Neural-network predictions for real and hypothetical materials (not calculations):

an ML model of a dielectric-dependent hybrid with spin–orbit coupling run on β-In₀.₂₅Al₀.₇₅GaO₃–β-AlGaO₃ heterointerface, pseudomorphic on β-Al₀.₅Ga₁.₅O₃(010) (remark: this method failed a lab check) finished: conduction band offset ΔE_c (positive if lower in β-Al₀.₇₅In₀.₂₅GaO₃) = 0.6 eV
ML-r2SCAN with HSE06 band edges run on MgGa2GeN4 (I-42m), Ge vacancy (remark: further charges may be stable) finished: (+1/0) defect level above the top of the valence band = 2.0 eV
ML-r2SCAN run on AlP(110)–ZrOs interface finished: areal energy density of the interface = 0.9 J m⁻²
ML-r2SCAN+rVV10 run on RbSrPS₄ (I4/mcm, no. 140) finished: hole effective mass = 1.4 m_e
ML-RPBE run on BiSnSbO6 (P312), (2-1-12) surface finished: adsorption energy of atomic hydrogen at the GGA-RPBE level = -0.6 eV
ML-r2SCAN run on Gd3Pd6Ni2 (Im-3m) finished: predicted energy gap = 0.0 eV
ML-r2SCAN+rVV10 with HSE06 band edges run on Ir(111) on MgF₂(110) finished: Schottky barrier to the conduction band = 3.6 eV
ML-r2SCAN+rVV10 run on Y₆Zn₂CuNi₃Se₁₅ (Pmm2, no. 25) finished: predicted energy gap = 0.0 eV
ML-r2SCAN+rVV10 run on TaN(100) (Fm3̄m)/LiTl(110) (Pm3̄m) stack (remark: this method failed a lab check) finished: ideal work of separation (W_sep) = 1.4 J m⁻²
ML-r2SCAN run on LiNpSb₂ (P4/nmm, no. 129), (102)-oriented surface finished: surface energy σ = 0.7 J m⁻²
ML-HSE06 with spin–orbit coupling run on In₀.₁₈₇₅Al₀.₀₆₂₅Ga₀.₇₅As–Ga₀.₃₇₅In₀.₆₂₅As heterointerface, pseudomorphic on InP(001) (remark: this method failed a lab check) finished: conduction band offset ΔE_c (positive if lower in In₀.₁₈₇₅Al₀.₀₆₂₅Ga₀.₇₅As) = -0.2 eV
ML-r2SCAN+rVV10 run on MgNiIn₅ (P4/mmm, no. 123), (001)-oriented surface finished: E_vac − E_F = 4.1 eV